Pd2Pt3Ga6 (P-62m) was studied in ML-r2SCAN, where its formation energy equals -0.60 eV per atom. Within ML-r2SCAN, Ru as a dilute alloying solute in bcc Cr is found to have a heat of solution from its element of 0.41 eV. a titanium diantimonide/diamond (111) stack was studied in ML-r2SCAN, where its interface energy equals 3.24 J/m². Within ML-r2SCAN, a neutral Mg vacancy (VMg) in tetragonal AuMgSrSi$_{2}$ (I$\bar{4}$m2, tetragonal) (Mg-rich) is found to have a formation energy of 1.62 eV. Within ML-r2SCAN, trigonal ordered Al$_{0.375}$Ga$_{0.625}$Sb$_{0.25}$P$_{0.75}$ (P3, trigonal) is found to have a mean electron effective mass of 0.35 electron masses. indium oxide (110) (bixbyite structure) with a ruthenium aluminide (110) overlayer was studied in ML-r²SCAN+rVV10 with HSE06 band edges, where its electron barrier equals -0.36 eV. monoclinic CaAsO$_{2}$Br (P2$_{1}$/m, monoclinic) was studied in ML-r²SCAN+rVV10, where its mean electron effective mass equals 0.92 electron masses. melt-quenched amorphous Sc$_{0.87}$Si$_{0.09}$Hf$_{0.04}$O$_{1.565}$ was studied in ML-r2SCAN (remark: a learned potential made the glass), where its estimated gap with tail states equals 4.05 eV. Within ML-r2SCAN, Ge in Cu at 550 K is found to have a free energy of segregation to grain boundaries of -0.39 eV. melt-quenched amorphous Bi$_{0.54}$Y$_{0.42}$Al$_{0.04}$O$_{1.5}$ was studied in ML-r²SCAN+rVV10 (remark: a learned potential made the glass), where its formation energy equals -2.45 eV/atom. trigonal Li$_{2}$AtBr (P3m1, trigonal) was studied in ML-r2SCAN, where its electronic permittivity by r2SCAN equals 3.04. The (120) facet of orthorhombic Rh$_{2}$LaNaO$_{6}$ (Pmn2$_{1}$, orthorhombic) was studied in ML-r2SCAN, where its surface energy equals 1.32 J/m².